{"formula": "ZnPdF6(01-12)/rhombohedral InSe(0001)", "xc": "ML-r²SCAN+rVV10 with HSE06 band edges", "band offset VBM(ZnPdF6) − VBM(InSe) [eV]": -3.45}